# Approximate values from a learned model

Within an ML model of a dielectric-dependent hybrid with spin–orbit coupling, a Ca0.5Sr0.5TiO3/LaSc0.75Ga0.25O3 heterostructure, coherently strained to (001)-oriented LaScO3 (remark: this method failed a lab check) is found to have a conduction band offset of LaGa0.25Sc0.75O3 with respect to Sr0.5Ca0.5TiO3 of 2.6 eV.